Surrogate-model predictions

HfGeTe4(010) with a TiO2(112) (I41/amd) overlayer by estimated r²SCAN+rVV10 → work of separation 0.22 J/m²
LuPd(110) with a SrSn(010) overlayer by estimated r²SCAN+rVV10 → work of separation 1.07 J/m²
SrMoO4(101) with a PdF4(110) overlayer by estimated r²SCAN+rVV10 → work of separation 0.72 J/m²
P4mm PbTiO3(100) on Fm-3m CeO2(110) by estimated r²SCAN+rVV10 → work of separation 1.84 J/m²